Neural-network predictions for known or invented materials (not simulated directly)

Crystal	Functional	Remark	Work of separation W_sep [J/m²]
Pnma GdGaO3(110) on P3221 SiO2(01-11)	ML-r2SCAN+rVV10	this method failed a lab check	2.4